# Predictions of a model fitted to DFT (not calculations)

ML-r²SCAN gives the (101) surface plane of Na4Ce2AlF15 (No. 19) (from the bulk band edges) an E_vac − E_VBM of 9.07 eV.

ML-HSE06 predicts that the (10-11) surface plane of K2NaMoO3F3 (No. 146) (from the bulk band edges) has an E_vac − E_VBM of 6.97 eV.

ML-r²SCAN predicts that the (10-10) surface plane of Tl4Au6Se5 (No. 190) (from the bulk band edges) has an E_vac − E_VBM of 4.95 eV.

ML-r2SCAN+rVV10 predicts that the (10-11) surface plane of RbHoS2 (No. 166) (from the bulk band edges) (remark: 4f levels left out) has an E_vac − E_VBM of 4.46 eV.

ML-r2SCAN+rVV10 gives the (110) surface plane of Cs2HgSnTe4 (No. 121) (from the bulk band edges) an E_vac − E_VBM of 3.29 eV.

ML-HSE06 predicts that the (11-20) surface plane of YSbSe3 (No. 160) (from the bulk band edges) has an E_vac − E_VBM of 5.13 eV.

ML-r²SCAN predicts that the (010) surface plane of tricalcium divanadate (Ca3V2O8) (No. 64) (from the bulk band edges) has an E_vac − E_VBM of 7.42 eV.

ML-HSE06 predicts that the (112) surface plane of anhydrous calcium sulfate (CaSO4) (No. 88) (from the bulk band edges) has an E_vac − E_VBM of 8.94 eV.

ML-HSE06 predicts that the (001) surface plane of GaNO3·3H2O (No. 63) (from the bulk band edges) has an E_vac − E_VBM of 8.33 eV.

ML-HSE06 gives the (102) surface plane of FeBe3S4 (No. 121) (from the bulk band edges) an E_vac − E_VBM of 6.47 eV.

ML-HSE06 predicts that the (110) surface plane of K2HfI6 (No. 225) (from the bulk band edges) has an E_vac − E_VBM of 6.56 eV.

ML-r²SCAN gives the (010) surface plane of Mg3MoN4 (No. 31) (from the bulk band edges) an E_vac − E_VBM of 5.14 eV.

ML-r2SCAN+rVV10 predicts that the (11-20) surface plane of BeZnTe2 (No. 160) (from the bulk band edges) has an E_vac − E_VBM of 5.27 eV.

ML-HSE06 gives the (210) surface plane of Ag2CdGeO4 (No. 33) (from the bulk band edges) an E_vac − E_VBM of 6.81 eV.

ML-HSE06 predicts that the (3-1-21) surface of Ba2MnB6O12 (R-3) (from the bulk band edges) has an E_vac − E_VBM of 5.86 eV.

ML-r2SCAN+rVV10 gives the (010) surface plane of Rb3Cu2F7 (No. 68) (from the bulk band edges) an E_vac − E_VBM of 4.39 eV.